- BaTi electrode on a-HfSiO₄, interfacial oxygen 7 nm⁻²: ML-r2SCAN (remark: a learned potential made the glass) unrelaxed work of separation 2.32 J/m²
- Ir₃Ta electrode on a-HfSiO₄: ML-r2SCAN (remark: a learned potential made the glass) unrelaxed work of separation 1.40 J/m²
- RuZr electrode on a-HfSiO₄: ML-r2SCAN (remark: a learned potential made the glass) unrelaxed work of separation 2.27 J/m²
- crystalline Mo₃Sc electrode on a-Al₂O₃, interfacial oxygen 2 nm⁻²: ML-r2SCAN (remark: a learned potential made the glass) unrelaxed work of separation 3.07 J/m²
- InTc electrode on a-HfO₂, interfacial oxygen 4.5 nm⁻²: ML-r2SCAN (remark: a learned potential made the glass) unrelaxed work of separation 2.11 J/m²
- crystalline VN electrode on a-HfSiO₄: ML-r2SCAN (remark: a learned potential made the glass) unrelaxed work of separation 1.06 J/m²
- Cd₃Sr electrode on a-HfO₂: ML-r2SCAN (remark: a learned potential made the glass) unrelaxed work of separation 1.78 J/m²
- largely disordered LaW electrode on a-Al₂O₃: ML-r2SCAN (remark: a learned potential made the glass) unrelaxed work of separation 3.49 J/m²